| formula | functional | remark | density [g/cm³] |
|---|---|---|---|
| Mg₀.₆Ge₀.₂₄Hf₀.₁₃Sn₀.₀₃Ox glass | ML-r2SCAN+rVV10 | a learned potential made the glass | 4.77 |
| Mo₀.₄₆Sb₀.₃₂Te₀.₂₂ glass | ML-r2SCAN+rVV10 | a learned potential made the glass | 7.28 |
| Ge₀.₃₄Te₀.₂₆Se₀.₂₄Sb₀.₁₆ glass | ML-r2SCAN+rVV10 | a learned potential made the glass | 5.33 |
| amorphous As46S50Se4 | ML-r2SCAN+rVV10 | a learned potential made the glass | 3.35 |
| Se₀.₆₄Ge₀.₂₃Ga₀.₁₃ glass | ML-r2SCAN+rVV10 | a learned potential made the glass | 4.39 |
| amorphous La54Ta36Hf10 oxide | ML-r2SCAN+rVV10 | a learned potential made the glass | 7.28 |
| Ti₀.₈₈Nb₀.₁₂Ox glass | ML-r2SCAN+rVV10 | a learned potential made the glass | 4.05 |
| amorphous Zr46Hf33Ni21 oxide | ML-r2SCAN+rVV10 | a learned potential made the glass | 7.05 |
| Al₀.₅₂Nb₀.₂₇La₀.₂₁Ox glass | ML-r2SCAN+rVV10 | a learned potential made the glass | 4.50 |
| amorphous Si43W25Fe22In10 oxide | ML-r2SCAN+rVV10 | a learned potential made the glass | 4.13 |
| Sb₀.₄₁Se₀.₄Ga₀.₁₉ glass | ML-r2SCAN+rVV10 | a learned potential made the glass | 5.40 |
| aluminum yttrium oxide glass (Y/(Al+Y) = 0.1) | ML-r2SCAN+rVV10 | a learned potential made the glass | 3.41 |